Calculated results with some random noise added

Task: estimate the approximate HSE06 result for substitutional Sr on the Hf sublattice beside N substituting for O in HfO2 (space group Pca21).
Answer: transition level above valence band (-2/-3) 2.85 eV

Task: estimate the approximate HSE06 result for the nearest-neighbour configuration of C at a site normally held by O and C occupying one O site in HfZrO4 (space group Pc) (an ordered alloy) (remark: a level of C_O–C_O may be missing).
Answer: binding energy of the +4 complex 3.95 eV

Q: What does approximate HSE06 give for the F_N-Si_Ga complex in wurtzite GaN?
A: The energy lowering upon pairing, F_N(+2) + Si_Ga(+1) → F_N–Si_Ga(+3) is -1.27 eV.

Q: What does approximate HSE give for a complex of a substitutional S impurity at the C site and a substitutional vanadium impurity at the Si site in 4H-silicon carbide (space group No. 186)?
A: The (+/0) charge transition level below the CBM is -0.31 eV.

Q: What does approximate HSE06 give for Mg substituting for Zr paired with substitutional Sc on the Zr sublattice in monoclinic ZrO2 (space group P21/c) (remark: the host may rearrange around Mg_Zr–Sc_Zr(0); the host may rearrange around Mg_Zr(+1))?
A: The binding energy (positive if they attract) (Mg_Zr(+1) + Sc_Zr(-1) → Mg_Zr–Sc_Zr(0)) is 0.44 eV.

Q: What does approximate HSE06 give for the 1NN complex of Li at an interstitial site with C on the Si sublattice in alpha-quartz SiO2 (space group P3221) (remark: C_Si–Li_i can rearrange into a lower defect)?
A: The defect-pair binding energy for C_Si(0) + Li_i(0) → C_Si–Li_i(0) is 1.62 eV.

Q: What does approximate HSE06 give for Si replacing an Al atom beside C substituting for Al in α-Al2O3?
A: The +1/0 thermodynamic level (from VBM) is 4.21 eV.

Task: estimate the approximate HSE06 result for a complex of silicon replacing an yttrium atom and a vacant oxygen site in bixbyite Y2O3.
Answer: ε(+3/+2) − E_V 3.34 eV

Q: What does approximate HSE06 give for the nearest-neighbour configuration of the N monovacancy and S occupying one N site in w-AlN?
A: The transition level above valence band (+1/0) is 4.36 eV.

Task: estimate the approximate HSE06 result for one H atom in an interstitial position adjacent to the H interstitial in rhombohedral LaAlO3.
Answer: binding energy evaluated at the conduction band's bottom 0.15 eV

Task: estimate the approximate HSE06 result for Bi on Si's site next to P on Si's site in diamond cubic Si (space group Fd-3m).
Answer: energy gain upon Bi_Si(0) + P_Si(+1) → Bi_Si–P_Si(+1) 0.18 eV

Task: estimate the approximate HSE06 result for Be on Ga's site next to Ga on As's site in zinc-blende GaAs.
Answer: energy released by the reaction Be_Ga(-1) + Ga_As(0) → Be_Ga–Ga_As(-1) 0.71 eV

Q: What does approximate HSE06 give for a complex of one Si atom in place of a host Zn atom and a single Ga atom replacing Zn at nearest-neighbour separation in wurtzite ZnO?
A: The binding energy (positive if they attract) (Ga_Zn(+1) + Si_Zn(+2) → Ga_Zn–Si_Zn(+3)) is -0.81 eV.

Task: estimate the approximate HSE06 result for the F-on-O substitution with substitutional F on the O site as its nearest neighbour in cassiterite (SnO2).
Answer: binding energy of the neutral pair -1.04 eV

Q: What does approximate HSE06 give for substitutional germanium on the carbon sublattice next to interstitial carbon in cubic diamond (C) (remark: Ge_C–C_i(-2) may not be converged)?
A: The pair binding energy at total charge -2 is 2.24 eV.

Q: What does approximate r2SCAN give for Mo interstitial in the +2 charge state in GeO2 (α-quartz, unpaired electrons: 2)?
A: The rate-limiting migration barrier (along [0 0 1]) is 0.96 eV.